Within ML-r²SCAN, Y5Sn3 (P63/mcm) is found to have a mean linear thermal expansion at 300 K of 10.4 ppm/K.
Within ML-r2SCAN, quasi-harmonic to first order, dimagnesium silicate (I-42d) is found to have a mean linear thermal expansion at 300 K by r2SCAN of 0.5 10⁻⁶/K.
MnO6Pt3 (Cmmm) was studied in ML-r2SCAN, quasi-harmonic to first order, where its mean linear thermal expansion at 300 K by r2SCAN equals 5.7 10⁻⁶/K.
Within ML-r2SCAN, quasi-harmonic to first order, CoLa5PtRu2 (I4/mcm) is found to have a mean linear thermal expansion at 300 K by r2SCAN of 11.5 10⁻⁶/K.